Machine-learning estimates, not calculations

| Formula | Symmetry | System | Theory | Result |
|---|---|---|---|---|
| MgO | - | S_O-Sc_Mg | surrogate HSE06 | binding energy of the complex (> 0 is attractive) for neutral pair from neutral constituents 0.2 eV |
| bixbyite In2O3 | Ia-3 | B_In-Te_O | ML-HSE06 | binding energy of the complex (> 0 is attractive) for B_In^× + Te_O^× -> (B_In-Te_O)^× 1.34 eV |